Rough figures, taken from calculations and perturbed at random

- cubic InP (F-43m), P_In-Se_P pair: approximate HSE06 binding energy of the complex formed via P_In(0) + Se_P(+1) → P_In–Se_P(+1) 1.07 eV
- Si2N2O (Cmc21), substitutional P on the Si sublattice paired with a H atom at an interstitial site: approximate HSE06 charge-neutral pair binding energy 3.74 eV
- zinc-blende GaAs, empty Ga lattice site and an empty As lattice site side by side: approximate HSE06 (remark: v_As can rearrange into a lower defect; v_Ga can rearrange into a lower defect) pair binding energy (v_As(+1) + v_Ga(0) → v_As–v_Ga(+1)) 2 eV
- 4H-SiC, F replacing a C atom: approximate HSE06 ε(+3/+1) − E_V 1.46 eV
- β-Ga2O3, nearest-neighbour pair of substitutional N on the O site and F substituting for O: approximate HSE06 (remark: F_O–N_O(+4) may not be converged) fixed-charge binding energy for F_O(+1) + N_O(+3) → F_O–N_O(+4) -0.94 eV
- HfSiO4, B interstitial in the -1 charge state, zircon-type: approximate HSE06 migration barrier (along [0 1 0]) 1.22 eV
- B4 ZnO, nearest-neighbor pair of Mg in place of one Zn atom and F on the O site: approximate HSE06 energy released by the reaction F_O(+1) + Mg_Zn(0) → F_O–Mg_Zn(+1) -0.38 eV
- Si3N4 (P63/m), interstitial C diffusion, β-phase, charge -2: approximate HSE06 long-range migration barrier (along [0 0 1]) 1.21 eV
- α-Al2O3, complex of the Zn_Al substitutional defect and La on the Al sublattice at nearest-neighbour separation: approximate HSE06 (remark: the host may rearrange around La_Al–Zn_Al(+2)) distance of the +2/+1 level below the conduction band 8.02 eV
- diamond, Ru in interstitial configuration with charge 0, unpaired electrons: 2: approximate r2SCAN (remark: If the spin changes on the way, to 0 unpaired electrons, the barrier in r2SCAN could be as low as 4.01 eV; If the spin changes on the way, to 0 unpaired electrons, the barrier in HSE06 could be as low as 3.85 eV) rate-limiting migration barrier (in all three dimensions) 4.5 eV
- monoclinic HfO2 (P21/c), tin at a hafnium site paired with zirconium replacing a hafnium atom: approximate HSE06 transition level for 0/-2 relative to the VBM 4.52 eV
- SiGe (F-43m), Au migration by the interstitial mechanism, ordered zinc-blende, charge +1: approximate HSE06 diffusion barrier (in all three dimensions) 0.61 eV
- alpha-quartz SiO2 (P3221), Ge on Si's site next to Mg on Si's site: approximate HSE06 (remark: the host may rearrange around Ge_Si–Mg_Si(+1); the host may rearrange around Mg_Si(+1); a lower state of Mg_Si(+1) may be missing) binding energy (attraction positive) for Ge_Si(0) + Mg_Si(+1) → Ge_Si–Mg_Si(+1) 0.17 eV
- HfZrO4 (Pc), Y_Hf-H_i pair, an ordered alloy: approximate HSE06 binding energy associated with Y_Hf(-1) + H_i(+1) → Y_Hf–H_i(0) 0.66 eV
- rutile SnO2, Ta on the Sn sublattice immediately neighbouring a vacant O site: approximate HSE06 pair binding energy for a Fermi level at the valence band's top -0.82 eV
- BN (F-43m), +1 state of Cu on interstitial sites, zinc-blende: approximate r2SCAN migration energy (in all three dimensions) 0.51 eV
- wurtzite GaN (P63mc), C replacing a N atom next to Cd at a Ga site: approximate HSE06 -1/-2 charge-state transition energy above the VBM 2.03 eV
- bixbyite In2O3 (Ia-3), N on O's site next to a vacancy of In: approximate HSE06 CBM-referenced depth of ε(+4/+2) 1.45 eV
- periclase (MgO), complex of B in place of one Mg atom and Ti on the Mg site: approximate HSE06 (remark: B_Mg–Ti_Mg can rearrange into a lower defect) fixed-charge binding energy (q = 0) -0.06 eV
- zircon, ZrSiO4, single P atom replacing Si paired with substitutional N on the O site at nearest-neighbour distance: approximate HSE06 (remark: the host may rearrange around N_O–P_Si(+3)) (+3/+2) level measured from the valence band maximum 1.03 eV
- wurtzite AlN (P63mc), Y on Al's site next to interstitial N: approximate HSE06 binding energy (positive if they attract) (Fermi level at the conduction band's bottom) 0.85 eV
- diamond cubic Si (Fd-3m), 1NN complex of Ge on the Si sublattice with interstitial Cr: approximate HSE06 pair binding energy at total charge +1 0.45 eV
- TiO2 (I41/amd), diffusing C interstitials in the +4 charge state, anatase: approximate r2SCAN activation energy for migration (in all three dimensions) 1.86 eV
- cubic Y2O3 (Ia-3), nearest-neighbour configuration of the Si-on-Y substitution and the Hf_Y substitutional defect: approximate HSE06 binding energy associated with Hf_Y(+1) + Si_Y(-1) → Hf_Y–Si_Y(0) 0.8 eV